Estimates, from a fitted model

For each compound: ML-estimated bulk modulus [GPa]; ML-estimated characteristic Debye temperature [K]
YIN, 35.7 208
Ta3Te4, 56 192
cesium hexabromoselenate, 14.1 125
Cd0.05Hg0.95Se, 54 148
Au2O5Sr3V, 86 267
Hg6B2Te4O19, 59 222
lithium tetrasilicate, 86 673
Sc3Si2, 94 513
erbium niobate, 180 432
Sn2PdCe, 82 216
InLiSb4O8, 45.2 264
ReLi2O4, 44.5 335
CsGeBiO4 (Pna21), 34.8 235
Mo5Si1.54B1.46, 272 503
Mn5CeGe6, 111 426
GeInZr2, 106 321
LuS3C, 44.5 246
CaBa2SeO6, 124 449
Ca1.01Sn1.01Mg0.008La0.002Ge0.98O5, 113 456
Fe0.093Al0.837B2, 181 889
CrZn12Er, 95 334
ZrEr2, 54 207
Cs4C24 (Cmcm), 92 451
Ti0.75B0.25, 135 527
europium fluorochloride, 56 261
Ba1.8Sr0.2TeO (P4/nmm), 40.9 166
Ba7Si39, 80 416
NdGa2Pt, 105 263
CrAlTiC, 158 670
Au4Ga2Nd8S21, 70 252
Ba0.94Sr1.06SnO4, 122 417
MnNi2S3, 79 351